ML-HSE06 predicts that Rb<sub>2</sub>KNaTc<sub>2</sub>O<sub>3</sub>(PO<sub>4</sub>)<sub>2</sub> [R3, No. 146] has an E<sub>form</sub> of -2.0 eV/atom.
ML-r2SCAN gives Ni2Ir6PdPt15Rh12 [Pmma] a shear modulus of elasticity of 119 GPa.
ML-r2SCAN predicts that ordered RuGe<sub>0.25</sub>Sn<sub>0.75</sub> [P2<sub>1</sub>2<sub>1</sub>2<sub>1</sub>, No. 19] has a ħω_p of 1.9 eV.
ML-r²SCAN+rVV10 with HSE06 band edges gives a Sb atom occupying a Mo lattice site in molybdic oxide (MoO<sub>3</sub>) [P2<sub>1</sub>/m, No. 11] (remark: further charges may be stable) a (1+/0) thermodynamic transition level above the valence band edge of 1.3 eV.
ML-r2SCAN gives Zn in Ag at 600 K a grain boundary segregation free energy of -0.1 eV.
ML-RPBE gives Lu<sub>2</sub>FeB<sub>6</sub> (010) [Amm2, No. 38] an O adsorption energy (RPBE) of -2.1 eV.
ML-r2SCAN gives a neutral B vacancy in Nb3B4 [Immm] (B-rich) a formation enthalpy of 1.5 eV.
an ML model of a dielectric-dependent hybrid + SOC gives a β-Al<sub>0.75</sub>In<sub>0.5</sub>Ga<sub>0.75</sub>O<sub>3</sub>/β-AlGaO<sub>3</sub> heterostructure on β-Al<sub>0.25</sub>Ga<sub>1.75</sub>O<sub>3</sub>(001) (remark: this method failed a lab check) a ΔE<sub>v</sub> (β-Al<sub>0.75</sub>In<sub>0.5</sub>Ga<sub>0.75</sub>O<sub>3</sub> relative to β-AlGaO<sub>3</sub>) of 0.3 eV.